Estimates for ideal, clean interfaces

[ML-r²SCAN+rVV10] P213 PtAl(100) on P63/mmc Re(0001): interface separation energy = 3.81 J m-2